# Predictions of a model fitted to DFT for materials that may not exist (not calculations)

At the ML-r2SCAN+U level, a (103)-oriented Fe<sub>2</sub>CdO<sub>4</sub> surface [I4/mmm, no. 139] (from the bulk band edges) shows a conduction band minimum below the vacuum level of 3.79 eV.

According to ML-r2SCAN, the (001) surface of AgScCr2O8·2H2O [P-1] (from the bulk band edges) has a conduction band minimum below the vacuum level of 5.08 eV.

According to ML-HSE06, a (001)-oriented Sr<sub>2</sub>CaSnS<sub>4</sub> surface [P2/m, no. 10] (from the bulk band edges) has a conduction band minimum below the vacuum level of 1.34 eV.

At the ML-r2SCAN level, a (110)-oriented CdTiP<sub>2</sub> surface [I-42d, no. 122] (from the bulk band edges) shows a conduction band minimum below the vacuum level of 4.13 eV.